Estimated by a model fitted to DFT

| Formula | Functional | Remark | Work of separation [J/m²] |
|---|---|---|---|
| Pd(001) on Ta-ended Ta2AlC(0001) (211 MAX structure) | surrogate r²SCAN+rVV10 | this method has passed no lab check, and failed one on pairs that react | 5.73 |
| YCuS₂(101) [Pnma]/Bi₂O₂S(021) [Pnnm] interface | surrogate r²SCAN+rVV10 | - | 1.13 |
| F-43m InP(110) on Cmcm SnSe(010) | surrogate r²SCAN+rVV10 | - | 0.42 |
| Ta₂N(101̄0) [P3̄1m]/TbMg(100) [Pm3̄m] interface | surrogate r²SCAN+rVV10 | - | 3.23 |